formula & method & remark & work of separation [J m⁻²] \\
\hline
SrHCl bilayer & ML-r2SCAN+rVV10 & this method failed a lab check & 0.37 \\